Estimated by a model fitted to DFT

According to ML-predicted HSE06, Be at an interstitial site next to Be at an interstitial site (Be_i–Be_i) in wurtzite gallium nitride (#186) has a binding energy (positive if they attract) (Be_i(+2) + Be_i(+2) → Be_i–Be_i(+4)) of -1.53 eV. At the ML-predicted HSE06 level, Fe on Hf's site next to interstitial Ni in monoclinic HfO2 (P21/c) shows a binding energy (positive if they attract) (between neutral defects) of 3.25 eV. At the surrogate HSE06 level, H at an interstitial site next to Ge substituting for Si (H_i–Ge_Si) in 4H-silicon carbide (remark: shallow levels aren't counted) shows a transition level above valence band (+1/-1) of 1.85 eV. At the ML-r2SCAN level, Ni_i migration in zirconia (#137) (tetragonal, 1+ charge state) shows a migration barrier of 1.75 eV.